Surrogate-model predictions

cubic FeRh(100) with a trigonal Ni2In3(01-11) overlayer by ML-r2SCAN+rVV10 => work of separation 3.6 J/m^2
I4mm BaSrTi2O6(110) [perovskite (100)] on P4/nmm SrTiN2(001) by ML-r2SCAN+rVV10 => work of separation 3.2 J/m^2
P-6m2 LiPd(0001) on P63mc Ru7B3(0001) by ML-r2SCAN+rVV10 => work of separation 3.3 J/m^2
hexagonal NbB2(11-20) with a hexagonal NbAu2(11-20) overlayer by ML-r2SCAN+rVV10 => work of separation 3.9 J/m^2
Pm-3m Ca3SnO(110) on Imma Ca3GeO(121) by ML-r2SCAN+rVV10 => work of separation 2.1 J/m^2
orthorhombic Pt2Ge3(100) with a rhombohedral PtCoO2(11-20) overlayer by ML-r2SCAN+rVV10 => work of separation 2.6 J/m^2
cubic SrPd2(111) with a hexagonal Ti2GaC(0001) overlayer by ML-r2SCAN+rVV10 => work of separation 2.6 J/m^2
tetragonal Gd2BiO2(001) with a cubic SrPd2(100) overlayer by ML-r2SCAN+rVV10 => work of separation 2.5 J/m^2
orthorhombic CaZrO3(001) with a trigonal Sc2C(0001) overlayer by ML-r2SCAN+rVV10 (remark: this method failed a lab check: work of separation) => work of separation 2.1 J/m^2
orthorhombic Sc2Te3(001) with a tetragonal Pt2Si(112) overlayer by ML-r2SCAN+rVV10 (remark: this method failed a lab check: work of separation) => work of separation 1.4 J/m^2
orthorhombic KCuO2(110) with a cubic CoSi(111) overlayer by ML-r2SCAN+rVV10 (remark: this method failed a lab check: work of separation) => work of separation 1.4 J/m^2
rhombohedral KTbS2(10-14) with a rhombohedral NaHF2(01-12) overlayer by ML-r2SCAN+rVV10 => work of separation 0.4 J/m^2
rhombohedral MgCN2(01-12) with a hexagonal AlN(10-10) overlayer by ML-r2SCAN+rVV10 => work of separation 1.8 J/m^2
tetragonal ZnIn2Se4(001) with a tetragonal PbBrF(001) overlayer by ML-r2SCAN+rVV10 => work of separation 0.4 J/m^2
cubic MgAl2O4(110) with a tetragonal InGaSb2(100) [zincblende (110)] overlayer by ML-r2SCAN+rVV10 => work of separation 0.6 J/m^2
cubic Rb2O(100) with an orthorhombic La3TaO7(100) overlayer by ML-r2SCAN+rVV10 => work of separation 1.4 J/m^2
Pb(001) on OsO2(110) (rutile structure) by ML-r2SCAN+rVV10 (remark: this method has passed no lab check, and failed one on pairs that react) => work of separation 1.4 J/m^2
cubic AgI(110) with a cubic LaSn3(110) overlayer by ML-r2SCAN+rVV10 (remark: this method failed a lab check: work of separation) => work of separation 1 J/m^2
cubic Ta(110) with a tetragonal SrNb4O6(001) overlayer by ML-r2SCAN+rVV10 => work of separation 2.2 J/m^2
R-3m Bi3Se4(0001) on Pnma BaH2(100) by ML-r2SCAN+rVV10 (remark: this method failed a lab check: work of separation) => work of separation 0.7 J/m^2
monoclinic Mg3P2O8(011) with an orthorhombic CdP2(100) overlayer by ML-r2SCAN+rVV10 => work of separation 0.4 J/m^2
Fmmm Rb2P3(001) on I-42d AgInTe2(001) by ML-r2SCAN+rVV10 => work of separation 0.6 J/m^2
hexagonal Ru7B3(11-20) with a tetragonal CoPt(100) overlayer by ML-r2SCAN+rVV10 => work of separation 4.8 J/m^2
cubic CeO2(111) with a cubic LiGa(111) overlayer by ML-r2SCAN+rVV10 (remark: this method failed a lab check: work of separation) => work of separation 1.3 J/m^2
orthorhombic FeAl3Si2(001) with a cubic TbHg(100) overlayer by ML-r2SCAN+rVV10 => work of separation 2.9 J/m^2
cubic HgPo(100) with a hexagonal AuSn(10-11) overlayer by ML-r2SCAN+rVV10 => work of separation 1.1 J/m^2
LaAlO3(10−14) covered by Zr(0001) by ML-r2SCAN+rVV10 (remark: this method failed a lab check: a work of adhesion's change between two substrates) => work of separation 2.4 J/m^2
Cd(0001) on Zr-ended CaZrO3(010) (orthorhombic perovskite structure) by ML-r2SCAN+rVV10 (remark: this method failed a lab check: a work of adhesion's change between two substrates) => work of separation 0.7 J/m^2
monoclinic Cu6Sn5(110) with a cubic V(110) overlayer by ML-r2SCAN+rVV10 => work of separation 3.3 J/m^2
P-3m1 Ti2O(01-11) on Fd-3m LaPt2(111) by ML-r2SCAN+rVV10 => work of separation 2.7 J/m^2
BaO-ended BaZrO3(001) covered by Ag(001) by ML-r2SCAN+rVV10 (remark: this method failed a lab check: a work of adhesion's change between two substrates) => work of separation 0.6 J/m^2
cubic BaZrO3(110) with a trigonal Ta2N(11-2-1) overlayer by ML-r2SCAN+rVV10 (remark: this method failed a lab check: work of separation) => work of separation 1.9 J/m^2